Estimates for ideal, clean interfaces

CuPd(110) on an YSi(111) substrate | ML-estimated r2SCAN+rVV10 (remark: this method has passed no lab check, and failed one on pairs that react) | ideal work of separation (W<sub>sep</sub>) 3.03 J m-2